monoclinic barium calcium platinum oxide (BaCa$_{2}$PtO$_{6}$) [#14] | ML-r²SCAN | elastic tensor component C$_{12}$: 76 GPa
tetragonal Ti-Rh-Ir compound Ti$_{3}$Rh$_{2}$Ir [#123] | ML-r²SCAN | elastic tensor component C$_{12}$: 133 GPa
Sc4Mg2InAl [R-3m] | ML-r²SCAN | elastic tensor component C$_{12}$: 40 GPa
monoclinic potassium copper sulfide (K$_{2}$Cu$_{4}$S$_{3}$) [#12] | ML-r²SCAN | elastic tensor component C$_{12}$: 28 GPa
monoclinic C$_{4}$H$_{14}$Cl$_{2}$NO$_{8}$La [#4] | ML-r²SCAN+rVV10 | elastic tensor component C$_{12}$: 21 GPa
RhNbZnP [F-43m] | ML-r²SCAN | elastic tensor component C$_{12}$: 170 GPa
tetragonal Rh-Zn-Mn compound RhZn$_{2}$Mn$_{3}$ [#127] | ML-r²SCAN | elastic tensor component C$_{12}$: 86 GPa
Ca2Sc3O8 [I212121] | ML-r²SCAN | elastic tensor component C$_{12}$: 98 GPa
trigonal BaLa$_{20}$Cu$_{6}$Si$_{6}$Ir$_{3}$ [#164] | ML-r²SCAN | elastic tensor component C$_{12}$: 33 GPa
rhombohedral La$_{11}$InNi$_{16}$Ge$_{3}$Pd$_{9}$ [#160] | ML-r²SCAN | elastic tensor component C$_{12}$: 83 GPa
orthorhombic lanthanum platinum antimonide (La$_{4}$PtSb$_{3}$) [#65] | ML-r²SCAN+rVV10 | elastic tensor component C$_{12}$: 34 GPa
monoclinic scandium gallium sulfide (Sc$_{6}$Ga$_{5}$S) [#12] | ML-r²SCAN+rVV10 | elastic tensor component C$_{12}$: 55 GPa
monoclinic Ti-Zn-Ni-Rh compound Ti$_{3}$Zn$_{3}$Ni$_{2}$Rh$_{4}$ [#12] | ML-r²SCAN | elastic tensor component C$_{12}$: 153 GPa
tetragonal uranium tin telluride (USnTe) [#129] | ML-r²SCAN+rVV10 | elastic tensor component C$_{12}$: 51 GPa
BaCaIr2Si2 [P4mm] | ML-r²SCAN+rVV10 | elastic tensor component C$_{12}$: 49 GPa
tetragonal Ba-Ag-Au-Ga compound BaAgAu$_{2}$Ga [#119] | ML-r²SCAN | elastic tensor component C$_{12}$: 48 GPa